Estimates for ideal, clean interfaces

| Compound | Functional | Remark | Interface separation energy [J/m²] |
|---|---|---|---|
| TiAl(110) (P4/mmm) on a Co₃O₄(100) (Fd3̄m) substrate | ML-predicted r²SCAN+rVV10 | this method failed a lab check: work of separation | 5.87 |
| ZrB₂(101̄1) (P6/mmm) on a Zr₂Ni(211) (I4/mcm) substrate | ML-predicted r²SCAN+rVV10 | - | 3.94 |
| TaN(101̄0) (P6̄2m) on a NbO(100) (Pm3̄m) substrate | ML-predicted r²SCAN+rVV10 | - | 4.19 |
| Zr(0001) (P6₃/mmc) on a CaO(100) (Fm3̄m) substrate | ML-predicted r²SCAN+rVV10 | this method failed a lab check: work of separation | 1.11 |
| FeNi(100) (P4/mmm) on an Ir(110) (Fm3̄m) substrate | ML-predicted r²SCAN+rVV10 | - | 4.95 |
| Pt₂B(0001) (P6₃/mmc) on a Cu₂ZnSiS₄(110) (Pmn2₁) substrate | ML-predicted r²SCAN+rVV10 | this method failed a lab check: work of separation | 1.28 |
| NiSb(101̄0) (P6₃/mmc) on a PaIr₃(111) (Pm3̄m) substrate | ML-predicted r²SCAN+rVV10 | - | 2.48 |
| P63/mmc Tm(0001) on Pnma YF3(111) | ML-predicted r²SCAN+rVV10 | this method failed a lab check: work of separation | 1.41 |
| Cmmm Ta5B6(010) on P42/mnm NiF2(110) | ML-predicted r²SCAN+rVV10 | this method failed a lab check: work of separation | 1.42 |
| TaNi₃(001) (Pmmn) on a Ti₂O₃(0001) (R3̄c) substrate | ML-predicted r²SCAN+rVV10 | - | 2.65 |
| Be₂C(111) (Fm3̄m) on an AlGaN₂(110) (Pmc2₁) [wurtzite (10-10)] substrate | ML-predicted r²SCAN+rVV10 | - | 2.7 |
| Pm-3n Nb3Au(111) on R-3m PtCoO2(0001) | ML-predicted r²SCAN+rVV10 | - | 6.31 |